Machine-learning estimates for possibly hypothetical materials (not first-principles results).

Within ML-r2SCAN+rVV10, amorphous Cr36In32Al21Sn11 oxide (remark: a learned potential made the glass) is found to have an elastic modulus (E) of 92 GPa. amorphous Zn61Zr26Sn13 oxide was studied in ML-r2SCAN+rVV10 (remark: a learned potential made the glass), where its elastic modulus (E) equals 111 GPa. La0.56Pb0.44O1.28 glass was studied in ML-r2SCAN+rVV10 (remark: a learned potential made the glass), where its elastic modulus (E) equals 46.7 GPa. Within ML-r2SCAN+rVV10, Hf0.58Pb0.42O1.58 glass (remark: a learned potential made the glass) is found to have an elastic modulus (E) of 69 GPa. Within ML-r2SCAN+rVV10, As6Ga7Ge21Se66 glass (remark: a learned potential made the glass) is found to have an elastic modulus (E) of 17.1 GPa. Within ML-r2SCAN+rVV10, Zn0.57Si0.22In0.21O1.325 glass (remark: a learned potential made the glass) is found to have an elastic modulus (E) of 90 GPa. S33Sb20Se47 glass was studied in ML-r2SCAN+rVV10 (remark: a learned potential made the glass), where its elastic modulus (E) equals 15.4 GPa. Hf0.77Pb0.23O1.77 glass was studied in ML-r2SCAN+rVV10 (remark: a learned potential made the glass), where its elastic modulus (E) equals 102 GPa. Within ML-DFT (r2SCAN), Al18Co18Fe64 glass (remark: a learned potential made the glass; the modulus is about 15% above a fully relaxed glass's) is found to have an elastic modulus (E) of 148 GPa. Within ML-r2SCAN+rVV10, amorphous Sb27Si38S35 (remark: a learned potential made the glass) is found to have an elastic modulus (E) of 34.6 GPa. Co56Fe21Hf23 glass was studied in ML-DFT (r2SCAN) (remark: a learned potential made the glass; the modulus is about 15% above a fully relaxed glass's), where its elastic modulus (E) equals 141 GPa. Within ML-r2SCAN+rVV10, Si0.84B0.16OxNy glass (N/(N+O) = 0.23) (remark: a learned potential made the glass) is found to have an elastic modulus (E) of 89 GPa. Within ML-r2SCAN+rVV10, amorphous Si46La36Pb18 oxide (remark: a learned potential made the glass) is found to have an elastic modulus (E) of 62 GPa. Within ML-r2SCAN+rVV10, Hf0.48Nb0.25Mg0.15Y0.12O1.915 glass (remark: a learned potential made the glass) is found to have an elastic modulus (E) of 124 GPa. Within ML-r2SCAN+rVV10, Si0.67Pb0.33O1.67 glass (remark: a learned potential made the glass) is found to have an elastic modulus (E) of 45.8 GPa. Within ML-r2SCAN+rVV10, B0.46H0.4N0.09Si0.05 glass (mass density 2.161 g cm⁻³) (remark: a learned potential made the glass) is found to have an elastic modulus (E) of 209 GPa. Within ML-r2SCAN+rVV10, Al0.6B0.24Ta0.16OxNy glass (N/(N+O) = 0.83) (remark: a learned potential made the glass) is found to have an elastic modulus (E) of 193 GPa. Within ML-r2SCAN+rVV10, amorphous Ga16B18Sb14Te52 (remark: a learned potential made the glass) is found to have an elastic modulus (E) of 28.4 GPa. Within ML-r2SCAN+rVV10, Se66Si19Te15 glass (remark: a learned potential made the glass) is found to have an elastic modulus (E) of 12.9 GPa. Within ML-r2SCAN+rVV10, Si0.54La0.41Al0.05OxNy glass (N/(N+O) = 0.6) (remark: a learned potential made the glass) is found to have an elastic modulus (E) of 113 GPa. amorphous Ge41P7Se42Te10 was studied in ML-r2SCAN+rVV10 (remark: a learned potential made the glass), where its elastic modulus (E) equals 26.3 GPa. Within ML-r2SCAN+rVV10, Si0.81B0.19OxNy glass (N/(N+O) = 0.83) (remark: a learned potential made the glass) is found to have an elastic modulus (E) of 220 GPa. Within ML-r2SCAN+rVV10, amorphous Zn59Zr20Te11Bi10 oxide (remark: a learned potential made the glass) is found to have an elastic modulus (E) of 81 GPa. Within ML-r2SCAN+rVV10, Si0.76Al0.12La0.12OxNy glass (N/(N+O) = 0.39) (remark: a learned potential made the glass) is found to have an elastic modulus (E) of 128 GPa. amorphous Si79La21 oxide was studied in ML-r2SCAN+rVV10 (remark: a learned potential made the glass), where its elastic modulus (E) equals 65 GPa. B11N52Nb27Zr10 glass was studied in ML-DFT (r2SCAN) (remark: a learned potential made the glass; the modulus is about 15% above a fully relaxed glass's), where its elastic modulus (E) equals 168 GPa. Hf0.81Al0.19OxNy glass (N/(N+O) = 0.32) was studied in ML-r2SCAN+rVV10 (remark: a learned potential made the glass), where its elastic modulus (E) equals 165 GPa. Within ML-r2SCAN+rVV10, Sn0.59Zn0.33Si0.08O1.67 glass (remark: a learned potential made the glass) is found to have an elastic modulus (E) of 115 GPa. Within ML-r2SCAN+rVV10, Zn0.45In0.4Hf0.15O1.35 glass (remark: a learned potential made the glass) is found to have an elastic modulus (E) of 107 GPa. Within ML-r2SCAN+rVV10, W0.96Si0.04O2.96 glass (remark: a learned potential made the glass) is found to have an elastic modulus (E) of 39.3 GPa. Within ML-r2SCAN+rVV10, amorphous H33Ge40N27 at 2.315 g/cm³ (remark: a learned potential made the glass) is found to have an elastic modulus (E) of 101 GPa. Within ML-DFT (r2SCAN), amorphous W49Ta19Mg16P16 (remark: a learned potential made the glass; the modulus is about 15% above a fully relaxed glass's) is found to have an elastic modulus (E) of 163 GPa.